# Neural-network predictions for real and hypothetical materials (not calculations)

Compound  Space group  Method  Resistivity at 300 K [μΩ cm]
Y7Mn2In3Ge10  P-1  ML-r²SCAN  122
Al1 Ge2 Sc3 Zn1  Imm2  ML-r²SCAN  39
Ge3 Se4  C2/m  ML-PBEsol + SOC  66
Ca3In  P42/n  ML-r²SCAN  68
C1 Mo6 Sb5  C2/m  ML-r²SCAN  90
Fe1 In2 Sn1  Fm-3m  ML-r²SCAN  36
Al1 Ga1 Hf2  C2/m  ML-r²SCAN  36
MnNiGe  P-62m  ML-PBEsol  44
Au2 Ni1 Pd6  C2/m  ML-r²SCAN  9
Zr4Be2C5  Im-3m  ML-r²SCAN  20
Ge13 N3 Sc2 Ti2 Zr20  C2/m  ML-r²SCAN  121
Au4 Co3 Ge8 La7 Rh1  Pmm2  ML-r²SCAN  100
Ni3 Pd1 Si4  P21/m  ML-r²SCAN  14
C1 Ta1 V2  P4/nmm  ML-r²SCAN  27
Al1 Cu4 Pt5  P4/mmm  ML-r²SCAN  5
Fe13Ge3  Pm-3m  ML-PBEsol  31
ScMg2Pd  Cmcm  ML-PBEsol  27
C1 Ga1 Ti2  R-3m  ML-r²SCAN  16
Sc4Pt2AuZn  P-6  ML-r²SCAN  40
B6 Lu1 Ni12  R-3m  ML-r²SCAN  26
Al1 C4 Ti8  C2/m  ML-r²SCAN  66
Al2 Au2 Ca1  P4/nmm  ML-r²SCAN  20
Al1 Cu4 In1 Pt2  P4/mmm  ML-r²SCAN  7
Ni3 Sn2 Y1  P-62m  ML-r²SCAN  30
Ta5Tl3Cu3Te3Ru2O26  P4mm  ML-r²SCAN  74
Ba1 Co1 Lu1 Si3 Zr8  I-4m2  ML-r²SCAN  126
Ce1 Lu1 O2  R-3m  ML-r²SCAN  31
Ge6 Ho2 Ni1  Amm2  ML-r²SCAN  37
Ba1 Pt1 Sb1  P213  ML-r²SCAN  91
zinc-blende PdH  -  ML-PBEsol + SOC  11
Ni6 Sr5  Cmmm  ML-r²SCAN  29
P2 Pu3 Ru1 Te15 Y6  P-3m1  ML-r²SCAN  151